Predictions of a model fitted to DFT for materials that may not exist:

amorphous Si66Ni26Lu8 oxide was studied in ML-r²SCAN+rVV10 (remark: a learned potential made the glass), where its Young's modulus (Y) equals 71 GPa.
Within ML-r²SCAN, BaFeP₂Rh (No. 12) is found to have a modulus of rigidity of 39 GPa.
Within ML-r²SCAN+U, a neutral O-site vacancy in In₄Ni₃O₁₂Sb₂ (No. 150) (at the O-rich extreme) is found to have an energy of formation of 3.5 eV.
the Pt₂B (0001) (P6₃/mmc)/CaSnO₃ (010) (Pnma) interface was studied in ML-r²SCAN+rVV10 (remark: this method failed a lab check), where its work of separation equals 2.0 J/m^2.
Within ML-r²SCAN, Sn on AlP(001) is found to have a specific interfacial energy of 0.7 J/m^2.
Within ML-r²SCAN, BCoRe (No. 62) is found to have a modulus of rigidity of 157 GPa.
amorphous Se43Zr30Hf22La5 oxide was studied in ML-r²SCAN+rVV10 (remark: a learned potential made the glass), where its ΔE_form equals -2.6 eV/atom.
Within ML-r²SCAN, Ba8Mg3Sc6In4Ir12 (Pmma) is found to have a free-carrier plasma frequency of 2.2 eV.
Within ML-r²SCAN, the (1-11) facet of In₂O₃Si (No. 2) is found to have a surface formation energy of 0.3 J/m^2.
Within ML-r²SCAN, SiO(NO3)2 (P21) (at 300 K) is found to have a lattice thermal conductivity κ_l in the absence of isotopic disorder of 1.9 W/m-K.
amorphous iron-silicon-boron-tellurium (59 at.% Fe, 30 at.% Si, 7 at.% B and 4 at.% Te) was studied in ML-r²SCAN (remark: a learned potential made the glass; the modulus is about 15% above a fully relaxed glass's), where its Young's modulus (Y) equals 150 GPa.
Within ML-HSE06 + spin-orbit coupling, the Ga₀.₁₂₅In₀.₈₇₅As/Al₀.₁₂₅Ga₀.₈₇₅As₀.₅₆₂₅Sb₀.₄₃₇₅ interface, pseudomorphic on Ge(001) (remark: this method failed a lab check) is found to have an E_v(In₀.₈₇₅Ga₀.₁₂₅As) - E_v(Al₀.₁₂₅Ga₀.₈₇₅As₀.₅₆₂₅Sb₀.₄₃₇₅) of -0.2 eV.
Within ML-r²SCAN+U, Ag₂IrO₄Sc (No. 164) (remark: without LO-TO splitting) is found to have a maximum zone-center phonon frequency (no LO-TO splitting) of 683 cm⁻¹.
Within ML-r²SCAN, C₄InSi₈ (No. 12) is found to have an electrical resistivity at 300 K of 44 μΩ cm.
Within ML-PBEsol, InO₄Ru (No. 109) is found to have a modulus of rigidity of 66 GPa.
The (11-1) surface of Lu6Ge4O17 (P2/c) was studied in ML-r²SCAN+U, where its IP equals 6.6 eV.
Within ML-r²SCAN+rVV10, Sr8Li3Te4RhS20 (Pm) is found to have a ΔH_f of -1.3 eV/atom.
Within ML-r²SCAN, Pd2InSi (Pmmn) is found to have a ΔH_f of -0.5 eV/atom.
Al₄CScSe₆Tl (No. 216) (calculated at 300 K) was studied in ML-r²SCAN, where its lattice thermal conductivity κ_l in the absence of isotopic disorder equals 1.1 W/m-K.
Within ML-r²SCAN, the (110) facet of Gd₄Hf₂NiO₁₂ (No. 1) is found to have an IP of 5.3 eV.
Cmc21 Ag2GeS3(100) on I41/a SrWO4(001) was studied in ML-r²SCAN+rVV10 with HSE06 band edges, where its E_v(Ag₂GeS₃) - E_v(SrWO₄) equals 2.3 eV.
InP (110) (F-43m) on top of AlSb (110) (F-43m) was studied in ML-r²SCAN+rVV10 with HSE06 band edges, where its E_v(InP) - E_v(AlSb) equals -0.6 eV.
the 1L InSe/Ni (100) interface was studied in ML-r²SCAN+rVV10 with HSE06 band edges (remark: this method failed a lab check), where its n-type barrier height equals 0.6 eV.
Within ML-r²SCAN, Al₂O₃-In₂O₃ glass (34 mol% In₂O₃, balance Al₂O₃) (remark: a learned potential made the glass) is found to have a static relative permittivity of 11.